| Crystal | Functional | Remark | Estimated optical band gap (Tauc) [eV] |
|---|---|---|---|
| glassy antimony-phosphorus-tellurium (35 at.% Sb, 20 at.% P and 45 at.% Te) | ML-r2SCAN with HSE06's shift | a learned potential made the glass; this method failed a lab check | 0.6 |